Read every value below as a machine-learned estimate of what the stated method would give, not as a calculation or measurement. Some random noise has been added.

The table lists the ML-predicted DFT (r2SCAN) solute segregation energy (energy with the dopant at its preferred interface site less that with it in the semiconductor) for Mg substituting for Ge at the interface of Ge(001) with an overlayer of amorphous Ti0.8Zr0.2O2 (remark: an idealized interface; a learned potential made the glass) as -2.7 eV.
Estimated energy of segregation (dopant at the optimal interface site minus dopant in the semiconductor) for substitutional Ga on the Ge site placed at the Ni3Si-on-Ge(110) interface (remark: an idealized interface) (ML-predicted DFT (r2SCAN)): -0.35 eV.
The bulk-to-interface transfer energy (dopant energy at the best interface site minus that in the semiconductor) that ML-predicted DFT (r2SCAN) assigns to an interface between amorphous Ga0.7La0.3O1.5 and Si(001) containing the N-on-Si substitution (remark: an idealized interface; a learned potential made the glass) is -1.6 eV.
Within ML-predicted DFT (r2SCAN), the interface segregation energy (lowest-energy interface site minus semiconductor bulk site) for Rh (fcc) on Si(111) with As occupying one Si site at the interface (remark: an idealized interface) comes to -0.5 eV.
Density functional theory with ML-predicted DFT (r2SCAN) puts the best-site segregation energy for N occupying one Si site at the Si(111) face beneath a layer of ScIr (remark: an idealized interface) at -2.5 eV.
Based on ML-predicted DFT (r2SCAN), the interface segregation energy (referenced to the dopant inside the semiconductor, negative if the best interface site attracts it) for a single Co interstitial at the interface of Rh on Si(001) (remark: an idealized interface) is estimated at -1.6 eV.
Using ML-predicted DFT (r2SCAN), we find that the best-site segregation energy (interface minus semiconductor interior) for substitutional Ge sitting between the Y5Ge3 film and the Si(111) surface (remark: an idealized interface) is 0.12 eV.
